| Formula | Method | Remark | Predicted optical band gap Eg from the Tauc plot [eV] |
|---|---|---|---|
| 76ZrO2·24PbO glass | ML-r2SCAN with HSE06's shift | a learned potential made the glass; this method failed a lab check | 3.88 |
| 35.5Al2O3·38.7ZrO2·14.5Bi2O3·11.3Ga2O3 glass | ML-r2SCAN with HSE06's shift | a learned potential made the glass; this method failed a lab check | 4.29 |
| amorphous Si17Sb6Te77 | ML-r2SCAN with HSE06's shift | a learned potential made the glass; this method failed a lab check | 0.82 |
| 47.1Y2O3·23.5HfO2·20.6ZrO2·8.8SiO2 glass | ML-r2SCAN with HSE06's shift | a learned potential made the glass; this method failed a lab check | 5.41 |
| amorphous Si56Fe44 oxynitride with 25% N | ML-r2SCAN with HSE06's shift | a learned potential made the glass; this method failed a lab check | 4.00 |
| Si0.81Y0.13B0.06O0.894N0.674 glass | ML-r2SCAN with HSE06's shift | a learned potential made the glass; this method failed a lab check | 4.91 |
| 75.9SiO2·13.3P2O5·7.2B2O3·3.6GeO2 glass | ML-r2SCAN with HSE06's shift | a learned potential made the glass; this method failed a lab check | 6.90 |
| amorphous Al38Sn36In26 oxide | ML-r2SCAN with HSE06's shift | a learned potential made the glass; this method failed a lab check | 2.86 |
| As17P14Te48S21 glass | ML-r2SCAN with HSE06's shift | a learned potential made the glass; this method failed a lab check | 0.78 |
| 59Ta2O5·35Ga2O3·6Y2O3 glass | ML-r2SCAN with HSE06's shift | a learned potential made the glass; this method failed a lab check | 4.86 |
| Zr0.82Nb0.13Zn0.05O1.782N0.155 glass | ML-r2SCAN with HSE06's shift | a learned potential made the glass; this method failed a lab check | 3.88 |
| 55.1TiO2·21Ga2O3·13.8Y2O3·10.1Lu2O3 glass | ML-r2SCAN with HSE06's shift | a learned potential made the glass; this method failed a lab check | 4.39 |